Estimates from a network trained on simulations (not first-principles results).

Q: What does ML-r2SCAN meta-GGA give for ThC in Fm-3m, No. 225?
A: The longitudinal wave speed cL is 4.8 km/s.

Q: What does ML-r2SCAN meta-GGA give for YInO3 in R-3, No. 148?
A: The longitudinal wave speed cL is 6.3 km/s.

Task: estimate the ML-r2SCAN meta-GGA result for La2Pd3AuGe4 in P-4m2, No. 115.
Answer: longitudinal wave speed cL 4.3 km/s

Q: What does ML-r2SCAN meta-GGA give for YIr2Si2 in I4/mmm, No. 139?
A: The longitudinal wave speed cL is 5.7 km/s.

Q: What does ML-r2SCAN+U give for Ca2YCuO6 in P21/c, No. 14?
A: The longitudinal wave speed cL is 7.1 km/s.

Q: What does ML-r2SCAN meta-GGA give for Sc2CuSi2 in P63/mmc, No. 194?
A: The longitudinal wave speed cL is 7.0 km/s.

Task: estimate the ML-r2SCAN meta-GGA result for Hf3Ir5 in Cmmm, No. 65.
Answer: longitudinal wave speed cL 4.6 km/s

Task: estimate the ML-r2SCAN+rVV10 result for LaCrAu2 in P-3m1, No. 164.
Answer: longitudinal wave speed cL 3.4 km/s